Estimates, from a fitted model

For each compound: ML-estimated ion-clamped dielectric constant; ML-estimated Young's modulus [GPa]; ML-estimated band gap [electron volts]; ML-estimated melting temperature [K]; ML-estimated bulk modulus [GPa]
CaSr$_3$Ti$_4$O$_{12}$, 5.3, 260, 3.28, 2083, 170
Fe$_{0.85}$Cu$_{0.15}$Cr$_2$S$_4$ (No. 227), 11.9, 100, 0.94, 1572, 85
ZnS$_{0.75}$O$_{0.25}$, 4.97, 90, 3.05, 1727, 89
AgGeIn$_2$S$_6$Tl (No. 9), 6.0, 40, 2.29, 1030, 32.2
Ba2Hg2Fe12O22, 5.2, 130, 1.85, 1519, 140
Rb$_4$SiNi$_2$O$_6$, 2.77, 47, 3.14, 1273, 43.4
Pm2S3, 7.3, 100, 2.75, 2032, 84
TiMnS$_3$, 11.3, 90, 0.85, 1366, 55
Cd$_3$CsBr$_6$Cl, 3.36, 21, 3.96, 779, 16.2
LiH$_3$, 2.89, 38, 7.37, 297, 11.8
Dy$_2$Pb$_5$S$_3$O$_{16}$, 4.08, 75, 3.90, 1357, 70
Pb$_{0.3}$Sn$_{0.7}$Te, 43.8, 62, 0.08, 1089, 40.5
La$_{0.4}$Tb$_{0.6}$FeS$_3$, 10.0, 90, 0.66, 1459, 77